Estimated by a model fitted to DFT

| compound | theory | work of separation (WoS) [J m⁻²] |
|---|---|---|
| film of W (110) [Pm-3n] on orthorhombic Co2Si (001) | surrogate r2SCAN+rVV10 | 5.2 |